Machine-learning estimates, not calculations

[surrogate HSE06] w-AlN, Hf-P pair (Hf_Al–P_Al) (remark: shallow levels aren't counted): transition level below conduction band (-1/-2) = 0.36 eV
[surrogate HSE06] diamond cubic Si in Fd-3m, Be-C pair (Be_Si–C_i) (remark: shallow levels aren't counted): transition level below conduction band (0/-1) = 0.54 eV